Values estimated by a neural network for known or invented materials:

Within ML-r²SCAN+rVV10, MgInPd4Pt2 (No. 131) is found to have a cohesive energy of 4.74 eV/atom.
Within ML-DFT (r2SCAN), FeV2 (No. 198) is found to have a cohesive energy of 4.67 eV/atom.
Within ML-DFT (r2SCAN), Nb5Al5Ga3Ir (No. 143) is found to have a cohesive energy of 5.14 eV/atom.
Lu2Co3B5 (No. 72) was studied in ML-DFT (r2SCAN), where its cohesive energy equals 5.96 eV/atom.
Within ML-DFT (r2SCAN), CaCdP2O7 (P21/c) is found to have a cohesive energy of 5.29 eV/atom.
Within ML-DFT (r2SCAN), La3Ta2In12Cu7Si3W (No. 129) is found to have a cohesive energy of 4.05 eV/atom.
Within ML-DFT (r2SCAN), Rb2Mn2Nb2Sn3 (No. 25) is found to have a cohesive energy of 3.42 eV/atom.
Within ML-DFT (r2SCAN), MgTi2Al6Ag3W20 (No. 82) is found to have a cohesive energy of 6.32 eV/atom.
Ru3Ga5 (No. 156) was studied in ML-DFT (r2SCAN), where its cohesive energy equals 4.43 eV/atom.
V3Bi4AsO16 (P312) was studied in ML-DFT (r2SCAN), where its cohesive energy equals 4.79 eV/atom.
Rh4Zn3Pt (No. 229) was studied in ML-DFT (r2SCAN), where its cohesive energy equals 4.30 eV/atom.
Ti5WB9 (Cmcm) was studied in ML-DFT (r2SCAN), where its cohesive energy equals 6.84 eV/atom.
Rb2CsBO3 (Cmme) was studied in ML-DFT (r2SCAN), where its cohesive energy equals 4.43 eV/atom.
Within ML-DFT (r2SCAN), Ga3PbGe2 (No. 65) is found to have a cohesive energy of 2.97 eV/atom.
Within ML-DFT (r2SCAN), Ti6CrRh5 (No. 65) is found to have a cohesive energy of 5.61 eV/atom.
Sc8Se3PTe4 (No. 227) was studied in ML-DFT (r2SCAN), where its cohesive energy equals 4.81 eV/atom.
Sr4ScZn (No. 15) was studied in ML-DFT (r2SCAN), where its cohesive energy equals 2.06 eV/atom.
Rb6AgBr5 (No. 12) was studied in ML-r²SCAN+rVV10, where its cohesive energy equals 2.85 eV/atom.
Hf9W4Se (No. 194) was studied in ML-DFT (r2SCAN), where its cohesive energy equals 6.80 eV/atom.
Zn6Bi2Sb3P3 (No. 2) was studied in ML-DFT (r2SCAN), where its cohesive energy equals 2.38 eV/atom.
RbHg2SbSi (No. 107) was studied in ML-DFT (r2SCAN), where its cohesive energy equals 1.95 eV/atom.
Within ML-DFT (r2SCAN), BaSr2Pd (P63/m) is found to have a cohesive energy of 2.79 eV/atom.
Within ML-r²SCAN+rVV10, In8Ge2TeS7 (No. 5) is found to have a cohesive energy of 3.49 eV/atom.
SrCa2Pd6Au3 (R-3m) was studied in ML-DFT (r2SCAN), where its cohesive energy equals 4.04 eV/atom.
Na2SrSiS4 (No. 121) was studied in ML-DFT (r2SCAN), where its cohesive energy equals 4.04 eV/atom.
Within ML-DFT (r2SCAN), HfTi5Rh6 (Pmmn) is found to have a cohesive energy of 6.03 eV/atom.
Ni2GaF7 (No. 136) was studied in ML-DFT (r2SCAN), where its cohesive energy equals 4.32 eV/atom.
RbRaTiNbTe6 (No. 216) was studied in ML-DFT (r2SCAN), where its cohesive energy equals 3.69 eV/atom.
Within ML-DFT (r2SCAN), Rh2Pt6Au (C2/m) is found to have a cohesive energy of 5.36 eV/atom.
PdCaIn2 (No. 38) was studied in ML-DFT (r2SCAN), where its cohesive energy equals 3.40 eV/atom.
Os5PdB4 (No. 187) was studied in ML-DFT (r2SCAN), where its cohesive energy equals 7.06 eV/atom.
Ca3Zn9Al2 (Immm) was studied in ML-DFT (r2SCAN), where its cohesive energy equals 2.17 eV/atom.